NaSrYSn<sub>2</sub>HgO<sub>8</sub> (P-1, #2) | ML-DFT (r2SCAN) | density of states effective mass of holes 4.6 m_e
Zr<sub>2</sub>VPd (P4/mmm, #123) | ML-DFT (r2SCAN) | smallest eigenvalue of the unscreened plasma frequency tensor 2.72 eV